Estimated by a model fitted to DFT

We ran surrogate r2SCAN+rVV10 on Fm-3m ZrO2(111) on Fm-3m Rb2PtCl6(111) and found that its separation work is 0.3 J/m2.
When tetragonal SrGa4(112)/cubic KCl(100) is calculated with surrogate r2SCAN+rVV10 (remark: this method failed a lab check: work of separation), the separation work is 0.4 J/m2.
We ran surrogate r2SCAN+rVV10 on fcc Cu(111)/rhombohedral LaAlO3(01-12) (remark: this method failed a lab check: work of separation) and found that its separation work is 1.1 J/m2.
When CrB-type NiB(111)/monoclinic CuAl(10-1) is calculated with surrogate r2SCAN+rVV10, the separation work is 2.6 J/m2.
We ran surrogate r2SCAN+rVV10 on tetragonal Sn(101)/orthorhombic RuSb2(110) (remark: this method failed a lab check: work of separation) and found that its separation work is 1.1 J/m2.
We ran surrogate r2SCAN+rVV10 on Cmcm LaRh(111) on P4/mmm TiAl(110) and found that its separation work is 2.8 J/m2.
We ran surrogate r2SCAN+rVV10 on P63/mmc Tm(0001) on Pbcn FeAl3Si2(110) and found that its separation work is 3.1 J/m2.
When cubic TiN(100)/hexagonal Y5Ge3(10-10) is calculated with surrogate r2SCAN+rVV10, the separation work is 1.7 J/m2.
We ran surrogate r2SCAN+rVV10 on a Tl(0001)/LaPO4(001) stack (remark: this method failed a lab check: a work of adhesion's change between two substrates) and found that its ideal work of separation (W_sep) is 0.4 J/m2.
When cubic LaRh2(110)/hexagonal Mg(10-10) is calculated with surrogate r2SCAN+rVV10, the separation work is 2.5 J/m2.
We ran surrogate r2SCAN+rVV10 on P63/mmc Ti2AlC(0001) on C2/m Ga4GeO8(001) (remark: this method failed a lab check: work of separation) and found that its separation work is 4.3 J/m2.
We ran surrogate r2SCAN+rVV10 on bcc Ta(100)/orthorhombic Cu3Ge(001) and found that its separation work is 3.8 J/m2.
When orthorhombic PtGe(001)/tetragonal ZnSiAs2(100) is calculated with surrogate r2SCAN+rVV10 (remark: this method failed a lab check: work of separation), the separation work is 1.5 J/m2.
We ran surrogate r2SCAN+rVV10 on rhombohedral InF3(10-14)/ferroelectric orthorhombic ZrO2(110) and found that its separation work is 2.6 J/m2.
We ran surrogate r2SCAN+rVV10 on half-Heusler NbFeSb(100)/tetragonal Ba2ZrO4(001) and found that its separation work is 1.5 J/m2.
When an Ir(111)/rock salt-type TaN(110) stack is calculated with surrogate r2SCAN+rVV10 (remark: this method has passed no lab check, and failed one on pairs that react), the ideal work of separation (W_sep) is 4.5 J/m2.